At the ML-r²SCAN+rVV10 level, LiBa2AcTe4 [P2/m] shows a mean electron effective mass of 0.44 m_e.
According to ML-r²SCAN+rVV10, NaRaSb [P63/mmc] has a mean electron effective mass of 0.250 m_e.
At the ML-r²SCAN+rVV10 level, Cs4K5TaNb2S12 [P-1] shows a mean electron effective mass of 4.5 m_e.
According to ML-DFT-r2SCAN, SrCaHf7O16 [R3] has a mean electron effective mass of 3.1 m_e.
At the ML-r²SCAN+U level, Mn3Ta2O8 [I41/a] shows a mean electron effective mass of 3.4 m_e.
According to ML-DFT-r2SCAN, Na4SrMgZn2As4 [Pmc21] has a mean electron effective mass of 0.122 m_e.
At the ML-r²SCAN+U level, RaFe(AsO4)2 [C2/m] shows a mean electron effective mass of 3.9 m_e.
At the ML-r²SCAN+rVV10 level, C10H15ClN4OSZn [P-1] shows a mean electron effective mass of 6.7 m_e.